However they are worded, all statements below give machine-learned estimates of the named method's results, not calculations or measurements. Some random noise has been added.

Entry for ZrO2 (P21/c) containing an extra Mn atom between lattice sites and one Ca atom in place of a host Zr atom as nearest neighbours: surrogate HSE06 pair binding energy (neutral charge states, negative if unbound) = 5.4 eV.
Note that the surrogate r2SCAN segregation energy per dopant atom for Ga occupying one Si site at the interface of amorphous Hf0.5Zr0.5O1.45N0.36 on Si(001) (remark: an idealized interface; a learned potential made the glass) is about 0.17 eV.
Property: best-site segregation energy; system: a single Ta interstitial at the boundary between Si(111) and a film of La (remark: an idealized interface); surrogate r2SCAN value: -1.04 eV.
As for N on the Si sublattice at an interface site in the V2B3/Si(001) stack (remark: an idealized interface), the segregation energy per dopant atom with surrogate r2SCAN comes out at -3.1 eV.
Using surrogate HSE06, we find that the pairwise binding energy for the 1NN complex of a single Ni interstitial with the As-on-Hf substitution in polar orthorhombic HfO2 (remark: all defects neutral) is 2.5 eV.
Based on surrogate HSE06, the pair binding energy for an interstitial Pt atom immediately neighbouring Sb at a site normally held by Al in θ-Al2O3 (remark: all defects neutral) is estimated at 1.9 eV.
